According to ML-HSE06 on a learned potential's paths, Zn migration by the interstitial mechanism in K2ZnNiCl6 in P-4m2 (charge: 2, path: the easiest) has a diffusion barrier of 0.61 eV.
At the ML-r2SCAN+rVV10 level, the WSi$_{2}$N$_{4}$ monolayer/Sc(10$\bar{1}$0) interface shows a work of adhesion W$_{adh}$ for rigid separation of 0.42 J/m².
According to ML-r2SCAN+rVV10, rhombohedral AgIn$_{4}$SbSe$_{8}$ in R3m, #160 has an E$_{form}$ of -0.53 eV atom⁻¹.
According to ML-r2SCAN, tetragonal ZrTiGe$_{2}$Sb$_{2}$ in P4mm, #99 has a plasma energy of 4.05 eV.
According to an ML model of the study of adsorption in HSE06+D4 (starting from r2SCAN's structures), the (331) surface of cubic AuMn$_{2}$ in Fm$\bar{3}$m, #225 has a HSE06-D4 E$_{ad}$ of H of -0.37 eV.
At the ML-r2SCAN level, Zn4Te3Se in Pmn21 (remark: without LO-TO splitting) shows a highest phonon wavenumber at q = 0 (without LO–TO splitting) of 209 cm^-1.
According to ML-r2SCAN+rVV10, orthorhombic Ba$_{2}$ZnP$_{2}$ in Cmc2$_{1}$, #36 has a shear modulus of elasticity of 22.3 GPa.
At the ML-r2SCAN level, orthorhombic Y$_{2}$O$_{2}$(SeO$_{4}$) in Ccce, #68 shows a clamped-ion dielectric permittivity ε(∞) of 3.63.
According to ML-r2SCAN with HSE06's shift, Se-Te-As glass (37 at.% Te and 15 at.% As, balance Se) (remark: a learned potential made the glass; this method failed a lab check) has an estimated E$_{g}$ (Tauc) of 0.86 eV.
According to ML-r2SCAN with HSE06 band edges, Se substituting for Si in tetragonal Mg$_{2}$SnSiP$_{4}$ in I$\bar{4}$, #82 (remark: further charges may be stable) has a (0/1+) level relative to the valence band maximum of 0.96 eV.
According to ML-r2SCAN, the (310) surface of cubic Bi$_{3}$AlO in Pm$\bar{3}$m, #221 has a surface energy per unit area of 0.19 J/m².
According to an ML model of a dielectric-dependent hybrid with spin–orbit coupling, a Ba$_{x}$Pb$_{1-x}$TiO$_{3}$ (x = 0.5)/PbTiO$_{3}$ heterostructure, (001) orientation, at the in-plane lattice constant of BaSnO$_{3}$ (remark: this method failed a lab check) has a valence band offset E$_{v}$(first layer) − E$_{v}$(second layer) of -0.29 eV.
According to ML-r2SCAN, tetragonal UMn$_{2}$Al in I4/mmm, #139 has a plasma energy of 3.19 eV.
At the ML-r2SCAN level, Ge$_{18}$Sc$_{15.4}$Ti$_{1.8}$Y$_{1.5}$O$_{60.2}$N$_{3.2}$ glass (remark: a learned potential made the glass) shows an estimated band gap (tail states included) of 3.37 eV.
At the ML-r2SCAN level, the (101) surface of tetragonal Gd$_{2}$O$_{2}$Te (gadolinium oxytelluride) in I4/mmm, #139 (from the bulk band edges) shows an ionization potential of 3.33 eV.
At the ML-r2SCAN level, amorphous Al39Hf33Zr28 oxynitride with 41% N (remark: a learned potential made the glass) shows a static dielectric constant of 19.5.
According to ML-r2SCAN+rVV10 with HSE06 band edges, P63/mmc MgMoN2(10-12) on P42/mnm CoF2(100) has a valence band offset E$_{v}$(film) − E$_{v}$(substrate) of 2.59 eV.
At the ML model of a learned potential level, Al-Si-Sc-Y-O glass (cation ratio Al:Si:Sc:Y = 26:26:26:22) shows a mass density (ρ) of 3.56 g/cm³.
According to ML-r2SCAN+rVV10, without spin-orbit coupling, over all directions, CaRuF6 in P312 has an electron effective mass m* of 27.6 m_0.
At the ML-r2SCAN+rVV10 with HSE06 band edges level, the PtSe$_{2}$ monolayer/Re(10$\bar{1}$0) interface (remark: this method failed a lab check) shows an electron injection barrier of 1.52 eV.
At the ML-r2SCAN+D3 level, S-Si-Sb-Te glass (14 at.% Si, 13 at.% Sb and 6 at.% Te, balance S) (remark: a learned potential made the glass) shows an estimated electronic band gap ignoring tail states of 1.85 eV.
According to ML-r2SCAN+rVV10, Ba2AgGa in R3m has a plasma energy of 2.02 eV.
According to an ML model of a dielectric-dependent hybrid with spin–orbit coupling, a PbHf$_{x}$Sn$_{1-x}$O$_{3}$ (x = 0.25)/NaTaO$_{3}$ heterostructure, (001) orientation, at the in-plane lattice constant of SrTiO$_{3}$ (remark: this method failed a lab check) has a valence band offset E$_{v}$(first layer) − E$_{v}$(second layer) of 0.96 eV.
At the ML-HSE06 with spin–orbit coupling level, a GaAs$_{1-x}$Sb$_{x}$ (x = 0.8125)/In$_{0.25}$Al$_{0.75}$As$_{0.375}$P$_{0.625}$ heterostructure, (001) orientation, at the in-plane lattice constant of InP (remark: this method failed a lab check) shows a valence band offset E$_{v}$(first layer) − E$_{v}$(second layer) of 1.16 eV.
According to ML-r2SCAN, the (221) surface of tetragonal TlSr$_{2}$YCu$_{2}$Se$_{7}$ in P4/mmm, #123 has a surface energy per unit area of 0.42 J/m².
At the ML-r2SCAN level, the (111) surface of monoclinic NaHf$_{5}$S$_{8}$ in P2/m, #10 shows an E$_{vac}$ − E$_{F}$ of 3.69 eV.
According to ML-r2SCAN, Rb3ScSb2Te4Se2 in Fd-3m has an estimated band gap of 1.12 eV.
At the ML-r2SCAN+rVV10 level, hexagonal InN(11$\bar{2}$0) on a rhombohedral Al$_{2}$O$_{3}$(01$\bar{1}$2) substrate (remark: this method failed a lab check) shows an ideal work of separation (W$_{sep}$) of 1.28 J/m².
At the ML-r2SCANh level, tetragonal Ni$_{8}$ZnBe$_{7}$O$_{16}$ in I$\bar{4}$, #82 shows an E$_{form}$ of -1.98 eV atom⁻¹.
At the ML-r2SCAN level, the (100) surface of monoclinic Ga$_{2}$Ge$_{2}$O$_{7}$ in P2$_{1}$/c, #14 shows an ionization potential of 8.61 eV.
According to ML-r2SCAN, V$_{2}$AlC on top of InAlAs$_{2}$(110) has a specific interfacial energy of 1.00 J/m².
According to ML-r2SCAN, trigonal Ba$_{7}$Ra$_{7}$Sn$_{2}$N$_{12}$ in P3$_{1}$21, #152 has a hole eff. mass of 2.63 m_0.